Wherever a method is named below, the value is a machine-learned estimate of what it would give, not a calculation or measurement. Some random noise has been added.

The predicted interface segregation energy (lowest-energy interface site minus semiconductor bulk site) for the Co_i defect at the GdSi/SiGe(001) interface (remark: an idealized interface), using ML-r2SCAN, is -3.9 eV.
Entry for CuAu(101) on TiSi(210) (FeB structure) with 10.3 atoms/nm² of S between them (remark: this method has passed no lab check, and failed one on pairs that react): ML-r2SCAN+rVV10 relaxed film-substrate work of separation = 0.7 J/m².
For reference, the ML-HSE06 interstitial-to-cluster binding energy for the defect in Ge (Fd-3m) made by adding one Cu atom in an interstitial position to a dopant-vacancy complex of composition Zn4V (remark: all defects neutral) is about 1.7 eV.
For C on the Si sublattice where Cd meets Si(001) (remark: an idealized interface), ML-r2SCAN gives the segregation energy (energy change on moving the dopant from inside the semiconductor to its most stable interface site) as -0.42 eV.
Our ML-r2SCAN estimate of the segregation energy (negative when the best interface site is more stable than a site inside the semiconductor) for a single Zr interstitial in the interfacial region of Hf4CuSi4 (relaxed from COD 7213544)/Si(001) (remark: an idealized interface) is -3.0 eV.
System: one Bi atom in place of a host Si atom in the interfacial region of BaGe6 (relaxed from COD 4341768)/Si(001) (remark: an idealized interface); functional: ML-r2SCAN; best-site segregation energy: about -2.0 eV.
As for a single Ga atom replacing Si at the interface of Si(001) with an overlayer of WGe2 (remark: an idealized interface), the dopant segregation energy (positive if the dopant prefers the semiconductor interior to every interface site) with ML-r2SCAN comes out at about -1.02 eV.
Q: What is the ML-r2SCAN interfacial segregation energy (energy at the preferred interface site, taking the semiconductor interior as zero) for one Ag atom in an interstitial position at the junction of ZrGe and SiGe(001) (remark: an idealized interface)? A: about -2.20 eV.
Within ML-r2SCAN, the interfacial segregation energy for interstitial O at the plane of contact between Bi and SiGe(001) (remark: an idealized interface) comes to -0.2 eV.
For a single H atom replacing Ge and one Se atom in place of a host Ge atom in adjacent positions in the germanium lattice, the complex binding energy (sum of the two neutral formation energies minus that of the neutral pair) expected from ML-HSE06 is 2.2 eV.
